ML-r²SCAN+rVV10 predicts that a neutral vacancy on the O sublattice (V_O) in C₁₇H₁₅CdPO₆ in C2/c (O-rich) has an E_f of 3.5 eV. ML-r2SCAN gives a neutral vacancy on the Mo sublattice (V_Mo) in B₂CrMo₂ in P4/mbm (Mo-rich) an E_f of 2.9 eV. ML-r2SCAN predicts that a neutral vacancy on the Pd sublattice (V_Pd) in LaMgPd₂ in Pmmn (Pd-rich) has an E_f of 1.5 eV. ML-r2SCAN predicts that a neutral vacancy on the O sublattice (V_O) in La₄MnO₄₉Si₃Ti₂₂ in P6₃ (O-rich) has an E_f of 5.7 eV. ML-r2SCAN gives a neutral vacancy on the N sublattice (V_N) in HfN₄ThZr₂ in R3m (N-rich) an E_f of 3.6 eV. ML-r2SCAN gives a neutral vacancy on the O sublattice (v_O) in O₉V₅ in P1̄ (O-rich) an E_f of 4.2 eV. ML-r2SCAN predicts that a neutral vacancy on the Si sublattice (V_Si) in AuIn₃La₈Si in I4₁/amd (Si-rich) has an E_f of 2.6 eV. ML-r2SCAN gives a neutral vacancy on the Mg sublattice (V_Mg) in MgNd₂OSc in P4/mmm (Mg-rich) an E_f of 1.8 eV. ML-r2SCAN predicts that a neutral vacancy on the O sublattice (v_O) in Mn₄O₁₀V₃ in I4/mmm (O-rich) has an E_f of 4.4 eV. ML-r2SCAN predicts that a neutral vacancy on the O sublattice (V_O) in Nb₂O₅ (niobium pentoxide) in C2/c (O-rich) has an E_f of 5.2 eV. ML-r2SCAN gives a neutral vacancy on the O sublattice (V_O) in GaO₂Sn in R3̄m (O-rich) an E_f of 4.1 eV. ML-r2SCAN predicts that a neutral vacancy on the Y sublattice (V_Y) in InYZn₄ in F4̄3m (Y-rich) has an E_f of 2.1 eV. ML-r2SCAN gives a neutral vacancy on the Sr sublattice (v_Sr) in BaO₇₂Sr₁₁V₂₄ in Pm (Sr-rich) an E_f of 11.0 eV. ML-r2SCAN predicts that a neutral vacancy on the Se sublattice (V_Se) in Ag₇AsBSe₇ in P2₁3 (Se-rich) has an E_f of 0.7 eV. ML-r²SCAN+rVV10 gives a neutral vacancy on the Li sublattice (V_Li) in GaLiMg₂S₄ in I4̄2m (Li-rich) an E_f of 4.3 eV. ML-r²SCAN+rVV10 gives a neutral S vacancy in Sb2SSe2 in R-3m (S-rich) an E_f of 1.7 eV.